Rough figures, taken from calculations and perturbed at random.

For Cu(111) on TiC(110) (rock salt structure), the approximate r²SCAN+rVV10 work of separation is about 3.52 J/m².
The work of separation for an AlB2-type YSi2 (10-10)/monoclinic Al2O3 (100) junction (remark: this method failed a lab check: work of separation), according to approximate r²SCAN+rVV10, is 0.39 J/m².
Method: approximate r²SCAN+rVV10; property: work of separation; structure: a Ru (0001)/β-gallia-structured Ga2O3 (100) stack (remark: this method failed a lab check: a work of adhesion's change between two substrates); value: 0.7 J/m².
What does approximate r²SCAN+rVV10 give for the work of separation of an Ir (001)/rutile-structured GeO2 (101) stack (remark: this method failed a lab check: a work of adhesion's change between two substrates)? 2.23 J/m².
For reference, the approximate r²SCAN+rVV10 work of separation for a tetragonal W5Si3 (100)/SiO2 (001) [I-42d] junction (remark: this method failed a lab check: work of separation) is 1.30 J/m².
This section concerns P4/mmm SrNb4O6(001) on Im-3m Fe(100), whose work of separation in approximate r²SCAN+rVV10 is about 2.97 J/m².
Entry for Pnma Sr3SiO(100) on F-43m InP(110): approximate r²SCAN+rVV10 work of separation = 1.4 J/m².
The approximate r²SCAN+rVV10 data give the work of separation for an orthorhombic AuSn4 (010)/tetragonal MgH2 (100) junction (remark: this method failed a lab check: work of separation) as 0.08 J/m².
System: a tetragonal HfH2 (101)/hexagonal Zn (0001) junction; functional: approximate r²SCAN+rVV10; work of separation: 2.26 J/m².
The approximate r²SCAN+rVV10 number for the work of separation of P-6m2 WN(10-12) on I-4 ZnAl2Se4(100) (remark: this method failed a lab check: work of separation) is 2.13 J/m².
